Estimates for ideal, clean interfaces

ScPt(110) (Pm-3m) grown on AlP(110) (F-43m) by surrogate r²SCAN+rVV10 (remark: this method failed a lab check: work of separation) -> interface separation energy 1.75 J m⁻²
CsPbBr3(100) (Pm-3m) grown on BaTiO3(010) (Amm2) by surrogate r²SCAN+rVV10 -> interface separation energy 0.73 J m⁻²
Ir(111)/IrO2(101) (rutile type) interface by surrogate r²SCAN+rVV10 (remark: this method has passed no lab check, and failed one on pairs that react) -> work of interfacial separation per unit area 2.78 J m⁻²
NiS(02-21) (R3m) grown on TiSe(10-10) (P63/mmc) by surrogate r²SCAN+rVV10 -> interface separation energy 1.52 J m⁻²
Pm-3m HfRu(110) on Fmmm Cs2P3(001) by surrogate r²SCAN+rVV10 (remark: this method failed a lab check: work of separation) -> interface separation energy 0.51 J m⁻²
VB(010) (Cmcm) grown on SrZn2P2(0001) (P-3m1) by surrogate r²SCAN+rVV10 (remark: this method failed a lab check: work of separation) -> interface separation energy 2.69 J m⁻²
TiRu(100) (Pm-3m) grown on ZnTe(100) (F-43m) by surrogate r²SCAN+rVV10 (remark: this method failed a lab check: work of separation) -> interface separation energy 2.08 J m⁻²
HfRu(110) (Pm-3m) grown on Cu2HgGeS4(001) (I-42m) by surrogate r²SCAN+rVV10 (remark: this method failed a lab check: work of separation) -> interface separation energy 2.59 J m⁻²
Sr3BiN(110) (Pm-3m) grown on InAs(110) (F-43m) by surrogate r²SCAN+rVV10 -> interface separation energy 0.71 J m⁻²
BaNbO3(100) (Pm-3m) grown on LiTa3O8(110) (C2/c) by surrogate r²SCAN+rVV10 (remark: this method failed a lab check: work of separation) -> interface separation energy 1.21 J m⁻²
I4/mmm TiGa3(001) on I-42m Cu2ZnGeS4(001) by surrogate r²SCAN+rVV10 (remark: this method failed a lab check: work of separation) -> interface separation energy 1.94 J m⁻²
P63/mmc MnAs(10-10) on Cmc21 Si2N2O(100) by surrogate r²SCAN+rVV10 (remark: this method failed a lab check: work of separation) -> interface separation energy 1.93 J m⁻²
Ni3Sn4(001) (C2/m) grown on TmMg(100) (Pm-3m) by surrogate r²SCAN+rVV10 -> interface separation energy 2.85 J m⁻²
PtGe2(110) (Pnnm) grown on SrHfO3(001) (Pnma) by surrogate r²SCAN+rVV10 (remark: this method failed a lab check: work of separation) -> interface separation energy 1.28 J m⁻²
Co(111) (Fm-3m) grown on Na(111) (Im-3m) by surrogate r²SCAN+rVV10 -> interface separation energy 1.5 J m⁻²
Cu(110) (Fm-3m) grown on TbN(100) (Fm-3m) by surrogate r²SCAN+rVV10 (remark: this method failed a lab check: work of separation) -> interface separation energy 1.79 J m⁻²